These calculated values have been blurred a little, so none is exact

Formula  Space group  Case  Theory  Remark  Result
β-Ga2O3  C2/m  Ti on Ga's site next to interstitial O  approximate DFT-HSE06  -  binding energy (positive if they attract) (Ti_Ga(+1) + O_i(0) → Ti_Ga–O_i(+1)) 0.77 eV
wurtzite GaN  P63mc  Mn on Ga's site next to S on N's site  approximate DFT-HSE06  -  binding energy (positive if they attract) (Mn_Ga(0) + S_N(+1) → Mn_Ga–S_N(+1)) 0.24 eV
baddeleyite-type HfO₂  -  Al(Hf)-Hᵢ pair  approximate DFT-HSE06  -  transition level above valence band (+1/0) 0.46 eV
monoclinic ZrO₂  -  Al(Zr)-Ta(Zr) pair  approximate DFT-HSE06  the host may rearrange around Al_Zr–Ta_Zr(+2); the host may rearrange around Al_Zr(+1)  binding energy (positive if they attract) (Fermi level at the host's own trapped hole's level) -0.09 eV
α-Al₂O₃  -  Ge(Al)-Hᵢ pair  approximate DFT-HSE06  -  transition level above valence band (-1/-2) 6.11 eV
4H-SiC  -  Mg(Si)-V(Si) pair  approximate DFT-HSE06  Mg_Si–v_Si(0) can rearrange into a lower defect; Mg_Si–v_Si can rearrange into a lower defect  transition level above valence band (+1/0) -0.05 eV
HfZrO₄  #7  La(Zr)-Sc(Hf) pair, ordered alloy  approximate DFT-HSE06  -  binding energy (positive if they attract) (La_Zr(0) + Sc_Hf(0) → La_Zr–Sc_Hf(0)) 0.8 eV
α-quartz SiO₂  #154  Mg(Si)-P(Si) pair  approximate DFT-HSE06  -  transition level above valence band (0/-1) 1.37 eV